# Values estimated by a neural network for materials that may not exist

amorphous B40Na32Al15Si13 oxide by ML-r2SCAN+rVV10 (remark: a learned potential made the glass) → formation energy -2.7 eV/atom
SiGe (110)/TaB<sub>2</sub> interface by ML-r2SCAN with HSE06 band edges (remark: this method failed a lab check) → E<sub>c</sub> − E<sub>F</sub> at the interface 0.6 eV
non-crystalline As–Te–Se (14 at.% As, 46 at.% Te and 40 at.% Se) by ML-r2SCAN with HSE06's shift (remark: a learned potential made the glass; this method failed a lab check) → estimated Tauc band gap 0.8 eV
GaN (10-10)/ZrSi interface by ML-r2SCAN with HSE06 band edges (remark: this method failed a lab check) → E<sub>c</sub> − E<sub>F</sub> at the interface 0.8 eV
non-crystalline Al-B-O-N (cation ratio Al:B = 57:43, N/(N+O) = 0.34) by ML-r2SCAN with HSE06's shift (remark: a learned potential made the glass; this method failed a lab check) → estimated Tauc band gap 5.2 eV
AlAs0.3125Sb0.6875/Zn0.125Mg0.875S on GaP(001) by ML-HSE06 + SOC (remark: this method failed a lab check) → valence band offset E<sub>v</sub>(AlAs<sub>0.3125</sub>Sb<sub>0.6875</sub>) − E<sub>v</sub>(Zn<sub>0.125</sub>Mg<sub>0.875</sub>S) 2.5 eV
Tl<sub>2</sub>Y<sub>3</sub>K<sub>2</sub>N<sub>11</sub>O<sub>32</sub> (Pnma) by ML-HSE06 → estimated band gap E<sub>g</sub> 4.7 eV
I4/mmm Mn2Au(103) on Pm-3m RbHgF3(110) by ML-r2SCAN+rVV10 (remark: this method failed a lab check) → work per unit area to separate the interface into two free surfaces 2.2 J m⁻²